{"compound": "Ag (110)–antimonene monolayer interface", "method": "ML-r2SCAN+rVV10 with HSE06 band edges", "remark": "this method failed a lab check", "electron Schottky barrier [eV]": 0.6}
{"compound": "monolayer BiOBr on AuIn2(111)", "method": "ML-r2SCAN+rVV10 with HSE06 band edges", "remark": "this method failed a lab check", "electron Schottky barrier [eV]": -0.4}
{"compound": "TaSe2–PdSe2 monolayer interface", "method": "ML-r2SCAN+rVV10 with HSE06 band edges", "remark": "this method failed a lab check", "electron Schottky barrier [eV]": 1.7}
{"compound": "Sn (100)–BiOI monolayer interface", "method": "ML-r2SCAN+rVV10 with HSE06 band edges", "remark": "this method failed a lab check", "electron Schottky barrier [eV]": -0.3}
{"compound": "Sc (0001)–BiOCl monolayer interface", "method": "ML-r2SCAN+rVV10 with HSE06 band edges", "remark": "this method failed a lab check", "electron Schottky barrier [eV]": 0.4}
{"compound": "monolayer WSi2N4 on NiSi2(111)", "method": "ML-r2SCAN+rVV10 with HSE06 band edges", "remark": "this method failed a lab check", "electron Schottky barrier [eV]": 1.5}
{"compound": "Fe (110)–PbI2 monolayer interface", "method": "ML-r2SCAN+rVV10 with HSE06 band edges", "remark": "this method failed a lab check", "electron Schottky barrier [eV]": 0.7}
{"compound": "TaS2–h-BN monolayer interface", "method": "ML-r2SCAN+rVV10 with HSE06 band edges", "remark": "this method failed a lab check", "electron Schottky barrier [eV]": 4.0}